Estimates, from a fitted model

Table. ML-estimated volume per atom [Å³].
Mo3CuI7 (Pn-3, cubic): 32.3
BSbH9Bi3: 16.65
BH11Ge4S2N2: 13.25
ErCa0.98Eu0.02Cu (P-62m, hexagonal): 27.3
BiCoTe6P16O6F30: 19.18
ErSnV: 21.7
GePH5NO4F: 9.78
V2NaCsO6: 16.78
Nb12Nd: 18.99
Ce4Si4P6S3O32: 13.13
KTeB5O11F: 12.39
Al4Pr2Sr3O12: 11.67
Co3H2S3O10: 11.62
C6H8Cl10O10 (P-1, triclinic): 15.13
C6H6O2BiSCl: 12.84
Sr1.94Ca0.06RuO4: 13.58
Cu2ZnSb: 15.84
TbIn0.8Al0.2Rh: 20.7
PdH4C6N6: 12.99
BiH5C5BrNO2: 12.76
LaGe2Gd: 24.9
H9C2O6: 8.72
In3BH4IN2: 18.04
Zn7Ta6H4O24: 10.85